Compound & Symmetry & Method & Static electronic birefringence \\
\hline
Y8Ti19H10N2F36 & Pm & ML-r²SCAN+rVV10 shifted to the HSE06 gap & 0.34 \\
Li$_{7}$CaLa$_{7}$Hg$_{3}$F$_{36}$ & R3m & ML-r²SCAN shifted to the HSE06 gap & 0.0082 \\
C4H13Na5O16P2 & C2/c & ML-r²SCAN+rVV10 shifted to the HSE06 gap & 0.065 \\
Ba$_{3}$Ag$_{2}$O$_{8}$ & R$\bar{3}$m & ML-r²SCAN+U shifted to the HSE06 gap & 0.141 \\
Rb5LiTl4RhCl14 & R3m & ML-r²SCAN+rVV10 shifted to the HSE06 gap & 0.085 \\
Rb2NpBr4F2 & C2/m & ML-r²SCAN+rVV10 shifted to the HSE06 gap & 0.091 \\
C13H20Br2As4Ni & P-1 & ML-r²SCAN+rVV10 shifted to the HSE06 gap & 0.168 \\
Ca$_{10}$MgSn$_{5}$P$_{14}$ & P3m1 & ML-r²SCAN shifted to the HSE06 gap & 0.079 \\
CaCuMg$_{30}$O$_{32}$ & P4/mmm & ML-r²SCAN shifted to the HSE06 gap & 0.0112 \\
Cs$_{2}$TiF$_{7}$ & C2/c & ML-r²SCAN shifted to the HSE06 gap & 0.183 \\
K$_{8}$ZrMo$_{6}$O$_{24}$ & C2/m & ML-r²SCAN shifted to the HSE06 gap & 0.031 \\
InSiS3 & P1 & ML-r²SCAN shifted to the HSE06 gap & 0.140 \\